Machine-learning estimates, not calculations

{"formula": "body-centered cubic Li(100)/cubic RuGe(100) interface", "xc": "ML-estimated r²SCAN+rVV10", "remark": "this method failed a lab check: work of separation", "work per unit area to separate the interface into two free surfaces [J/m^2]": 2.31}